Surrogate-model predictions

Crystal & Space group & System & Theory & Remark & Result \\
\hline
MoS2 & P63/mmc & -2 state of O atom at an interstitial site, bulk 2H & surrogate HSE06 & - & hopping barrier for long-range diffusion 1.51 eV \\
beta-Ga2O3 & C2/m & Mo on the Ga site paired with Si on the Ga site & surrogate HSE06 & - & binding energy (positive if they attract) (Mo_Ga(0) + Si_Ga(+1) → Mo_Ga–Si_Ga(+1)) 0 eV \\
hafnon, HfSiO4 & - & nearest-neighbor pair of an extra, interstitial F atom and B in place of one Si atom & surrogate HSE06 & shallow levels aren't counted & transition level above valence band (-1/-2) 2.73 eV \\
3C-SiC & - & 1NN complex of the Zn-on-Si substitution with one Bi atom in place of a host Si atom & ML-HSE06 & - & complex binding energy for total charge 0 0.54 eV \\
wurtzite AlN & - & calcium replacing an aluminum atom paired with cadmium replacing an aluminum atom & ML-estimated HSE06 & - & defect-pair binding energy for Ca_Al(-1) + Cd_Al(-1) → Ca_Al–Cd_Al(-2) -0.57 eV \\
wurtzite GaN & - & S_N-Co_i complex & surrogate HSE06 & - & binding energy (positive if they attract) (Fermi level at the conduction band's bottom) -0.55 eV \\
rutile GeO2 & - & Na_Ge-Si_Ge pair & estimated HSE06 & shallow levels aren't counted & E(+1/0) − E_VBM 0.52 eV \\
monoclinic ZrO2 & - & Y on Zr's site next to interstitial N & ML-predicted HSE06 & shallow levels aren't counted & energy of the +2/+1 transition above the valence band top 1.21 eV \\
h-BN & P63/mmc & complex of substitutional Mg on the B sublattice and a Co atom at an interstitial site & estimated HSE06 & - & binding energy of the pair in charge state 0 2.14 eV \\
α-quartz SiO2 & - & complex of one Zn atom in place of a host Si atom and As occupying one Si site at nearest-neighbour separation & ML-predicted HSE06 & - & stabilization energy of the pair in As_Si(+1) + Zn_Si(-1) → As_Si–Zn_Si(0) 1.55 eV \\
B1 MgO & - & 1NN complex of the Fe_Mg substitutional defect with an extra Be atom between lattice sites & ML-estimated HSE06 & - & binding energy (positive if they attract) (Fe_Mg(+1) + Be_i(+2) → Fe_Mg–Be_i(+3)) -0.87 eV \\
crystalline InGaZnO4, with Ga and Zn ordered in rows & - & P_Zn substitutional defect in the first coordination shell of substitutional P on the O site & estimated HSE06 & - & binding energy of the neutral pair 2.16 eV \\
zinc-blende GaP & - & first-neighbour pair formed by the F_P substitutional defect and Mg occupying one Ga site & estimated HSE06 & - & charge-conserving binding energy for F_P(+1) + Mg_Ga(-1) → F_P–Mg_Ga(0) 1.36 eV \\
diamond cubic Si & Fd-3m & Pd on Si's site next to interstitial N & ML-HSE06 & shallow levels aren't counted & energy of the +1/0 transition below the conduction band bottom 0.76 eV \\
ZnSe & F-43m & migration of interstitial Fe, zinc-blende, charge +3 & ML-r2SCAN & - & migration enthalpy 0.86 eV \\
ferroelectric orthorhombic HfO2 & - & Si substituting for Hf as a nearest neighbour of the Mn_Hf substitutional defect & ML-predicted HSE06 & shallow levels aren't counted & +2/+1 level below the conduction band minimum 5.25 eV \\
α-Al2O3 & R-3c & one Zn atom in place of a host Al atom as a nearest neighbour of a single Ca atom replacing Al & ML-HSE06 & - & pair binding energy (Ca_Al(0) + Zn_Al(0) → Ca_Al–Zn_Al(0)) 0.58 eV \\
rutile SnO2 & - & complex of carbon substituting for oxygen and interstitial nitrogen & estimated HSE06 & - & E_B (neutral) 3.02 eV \\
SnO & P4/nmm & I migration by the interstitial mechanism, tetragonal, charge +1 & ML-estimated r2SCAN & - & migration barrier 0.66 eV \\
zinc-blende BAs & - & Te on As's site next to interstitial Cr & ML-estimated HSE06 & - & binding energy (positive if they attract) (Te_As(+1) + Cr_i(0) + e⁻ → Te_As–Cr_i(0)) 0.23 eV \\
ZnS & F-43m & interstitial Si atoms in charge state 0, zinc-blende & ML-estimated r2SCAN & - & migration barrier 0.82 eV \\
diamond & - & nickel interstitial beside sulfur at a carbon site & estimated HSE06 & - & binding energy at E_F = the valence band's top -2.12 eV \\
Sc2O3 & - & Cu_i(+1), bixbyite & surrogate r2SCAN & - & migration barrier 0.89 eV \\
zinc-blende SiGe & F-43m & complex of Pd at a Si site and a Sn_Ge substitution, an ordered alloy & ML-predicted HSE06 & shallow levels aren't counted & +1/0 level relative to the VBM 0.11 eV \\
A-type La2O3 & - & Sc_La-F_i complex & ML-HSE06 & - & association energy for Sc_La(0) + F_i(-1) → Sc_La–F_i(-1) 0.33 eV \\
zinc-blende GaAs & F-43m & substitutional O on the As site paired with substitutional Mo on the Ga site at nearest-neighbour distance & ML-estimated HSE06 & - & stabilization energy of the pair in Mo_Ga(0) + O_As(+1) → Mo_Ga–O_As(+1) 0.78 eV \\
2H-tungsten diselenide & - & complex formed by a strontium atom occupying a tungsten lattice site and vanadium in an interstitial position & ML-predicted HSE06 & - & association energy for ($\mathrm{Sr_{W}}$–$\mathrm{vanadium_{i}}$)[+1] formed from $\mathrm{Sr_{W}}$[−1] + $\mathrm{vanadium_{i}}$[+2] (positive if bound) 1.38 eV \\
HfZrO4 & Pc & nearest-neighbor pair of carbon at a hafnium site and boron substituting for hafnium, an ordered alloy & surrogate HSE06 & shallow levels aren't counted & transition level below conduction band (+3/+2) 4.73 eV \\
TiN & Fm-3m & platinum hopping via vacancies, rock-salt, on N's site, paired with a vacancy of N & surrogate r2SCAN & - & migration barrier 3.61 eV \\
bixbyite In2O3 & Ia-3 & single F atom replacing O paired with substitutional Te on the O site at nearest-neighbour distance & ML-estimated HSE06 & shallow levels aren't counted & thermodynamic charge transition level (+3/+1) from the valence band 1 eV \\
cubic CdTe & - & Ga on Cd's site next to W on Cd's site & surrogate HSE06 & - & binding energy (positive if they attract) (Fermi level at the conduction band's bottom) 0.1 eV \\
2H-WS2 & - & substitutional Cl on the S site as a nearest neighbour of the Mn_i defect & surrogate HSE06 & - & complex binding energy for total charge 0 0.58 eV \\